Output of a DFT surrogate for known or invented materials

| formula | space group | case | method | result |
|---|---|---|---|---|
| HgO | Fm-3m | - | ML-HSE06+D3 | mean atomic volume 14.2 A^3/atom |
| Ba2CaGa2O6 | I222 | at 300 K | ML-DFT (r2SCAN) | Γ_4ph as a percentage of Γ_total for heat-carrying phonons 15.2 |